The following values are all machine-learning estimates of the named functional's results, rather than calculations or measurements. Some random noise has been added.

Within the ML-r2SCAN+rVV10 approximation, the work of separation for Cd(0001) on B-ended aluminium diboride-type HfB2(0001) with a sheet density of 9.8e14 C atoms per cm² where the two meet (remark: this method has passed no lab check, and failed one on pairs that react) takes the value about 0.9 J/m2.
If ML-HSE06 is used for Si (Fd-3m) containing an interstitial H atom attached to the vacancy-centred SeV cluster, the resulting interstitial detachment energy (cost of moving the added interstitial far from the cluster, all species neutral) is 2.76 eV.
The table lists the ML-r2SCAN best-site segregation energy for Cl at an interstitial site at the interface that Si(111) forms with NbCr2 (remark: an idealized interface) as -3.5 eV.
Entry for the Pd(111)/ZrO2(110) (polar orthorhombic hafnia structure) boundary decorated with H impurities at 1.3e15 cm⁻² (remark: this method failed a lab check: a work of adhesion's change between two substrates): ML-r2SCAN+rVV10 relaxed separation energy per unit area = 1.2 J/m2.
The pair stabilization energy (energy saved by combining two neutral defects into a neutral complex) obtained with ML-HSE06 for the nearest-neighbour configuration of the Cl_i defect and the Pd interstitial in zinc-blende GaP is 1.1 eV.
The ML-HSE06 complex binding energy (sum of the two neutral formation energies minus that of the neutral pair) for substitutional Sc directly beside the Cr-on-Si substitution in silicon is 2.19 eV.
Based on ML-HSE06, the defect-defect binding energy for one Be atom in place of a host Ga atom and an empty Ga lattice site on neighbouring sites in GaSb (remark: all defects neutral) is estimated at 0.4 eV.
Evaluating the interfacial segregation energy for Zr at an interstitial site at the interface of ScPd2Ga on Si(001) (remark: an idealized interface) with ML-r2SCAN gives -2.2 eV.
In ML-HSE06, the pair dissociation energy (energy needed to split the neutral pair into isolated neutral defects) associated with one Pd atom in an interstitial position next to a single Zr interstitial in cuprite Cu2O is 2.4 eV.
With ML-r2SCAN, the dopant segregation energy (positive if the dopant prefers the semiconductor interior to every interface site) for B at an interstitial site at the buried interface of CoSi2 (fluorite type)-covered Si(110) (remark: an idealized interface) is -2.1 eV.
For a pair of adjacent defects in WS2 (P63/mmc) comprising a single Si atom replacing S and H substituting for S, ML-HSE06 gives the pair stabilization energy (energy saved by combining two neutral defects into a neutral complex) as 0.85 eV.
System: an interface between NbH2 and Si(110) containing the P_Si substitutional defect (remark: an idealized interface); functional: ML-r2SCAN; segregation energy per atom (most stable interface position minus a position inside the semiconductor): -0.5 eV.
Based on ML-HSE06, the binding energy (separated minus paired, all defects neutral) for the Pt_i defect in the first coordination shell of an empty Al lattice site in AlN (P63mc) is estimated at 9.6 eV.
The ML-r2SCAN interface segregation energy for an interface between TiPt3 (relaxed from COD 1539263) and Si(110) containing the Ag interstitial (remark: an idealized interface) is -2.28 eV.
The pairwise binding energy that ML-HSE06 assigns to an empty Se lattice site and one In atom in place of a host W atom on neighbouring sites in monolayer WSe2 (remark: all defects neutral) is about 1.5 eV.
For a pair of adjacent defects in Si (Fd-3m) comprising the N_i defect and the W_Si substitutional defect, the pair binding strength (energy by which the neutral pair lies below its separate neutral constituents) at the ML-HSE06 level of theory is 2.4 eV.
